Estimates for ideal, clean interfaces

Rh(111) [Fm3̄m] on a HfW₂(111) [Fd3̄m] substrate
functional: surrogate r2SCAN+rVV10
W_sep: 6.2 J m⁻²